Formula & Symmetry & System & Method & Remark & Result \\
\hline
Fm-3m CrN(100) on Pnma CaSnO3(001) & - & - & ML-r2SCAN+rVV10 with HSE06 band edges & - & valence offset (film less substrate) 2.68 eV \\
Er$_3$Si$_5$/CdTe(001) interface & - & - & ML-r2SCAN & - & interface energy -0.01 J/m² \\
monolayer SnSe/Y(0001) interface & - & - & ML-r2SCAN+rVV10 & - & unrelaxed work of separation 3.91 J/m² \\
Mg3Sn21Te4Se28 & Pmn21 & - & ML-r2SCAN+rVV10 & - & formation energy -0.51 eV/atom \\
Sb6O13 & P21/m & - & ML-r2SCAN+rVV10 & - & estimated band gap 2.15 eV \\
Pb(111) on top of BeAl$_2$O$_4$(101) & - & - & ML-r2SCAN+rVV10 with HSE06 band edges & - & electron barrier 4.52 eV \\
KAgB2F10·2H2O & C2/m & (110) surface & ML-r2SCAN & - & ionization energy 7.70 eV \\
KTa$_{0.75}$Sb$_{0.25}$O$_3$/AgNbO$_3$ heterostructure (substrate: SrSn$_{0.25}$Ti$_{0.75}$O$_3$(001)) & - & - & an ML model of a dielectric-dependent hybrid+SOC & this method failed a lab check & hole barrier from the first layer into the second -1.27 eV \\
platinum & - & dilute-limit Al incorporation & ML-r2SCAN & - & heat of solution from its element -2.96 eV \\
film of Ba$_2$SnO$_4$(001) (I4/mmm) on HfO$_2$(111) (Fm$\bar{3}$m) & - & - & ML-r2SCAN+rVV10 with HSE06 band edges & - & valence offset (film less substrate) 0.99 eV \\
Y$_2$BeS$_4$ & Pnma, #62 & at T = 300 K & ML-r2SCAN & - & isotopically pure lattice thermal conductivity 4.2 W/(m K) \\
praseodymium nitride & P$\bar{6}$m2, #187 & - & ML-r2SCAN, quasi-harmonic to first order & - & mean linear thermal expansion at 300 K by r2SCAN 7.7 10⁻⁶/K \\
film of PbZrO$_3$(001) (Pbam) on AgGaS$_2$(101) (I$\bar{4}$2d) & - & - & ML-r2SCAN+rVV10 with HSE06 band edges & - & valence offset (film less substrate) -1.12 eV \\
BaCa$_{11}$C$_{24}$ (0 1 1) surface & Pm, #6 & from the bulk band edges & ML-r2SCAN & - & ionization energy 3.26 eV \\
BaMgAsF & P4/nmm, #129 & point defect Si$_{\mathrm{As}}$ & ML-DD-RSH-CAM & further charges may be stable & transition level above valence band (0/-1) 1.39 eV \\
K$_2$Mo$_3$As$_4$O$_{20}$ & C2/c, #15 & - & ML-r2SCAN & - & formation energy -1.75 eV/atom \\